Surrogate-model predictions

bixbyite In2O3 in No. 206, oxygen–phosphorus defect pair (O(i)–P(In)) by ML-hybrid DFT (HSE06) (remark: shallow levels aren't counted) → (2+/0) transition level above the valence band 1.71 eV
sapphire (Al2O3), iron–hafnium defect pair (Fe(i)–Hf(Al)) by ML-estimated hybrid DFT (HSE06) (remark: shallow levels aren't counted) → (2+/+) double donor level above the valence band 4.07 eV